ML estimates for possibly hypothetical materials.

| formula | symmetry | theory | incompressibility [GPa] |
|---|---|---|---|
| Ba₆Sr₂LaCe₃PdRu₆ | Pmmn, orthorhombic | ML-r2SCAN meta-GGA | 27 |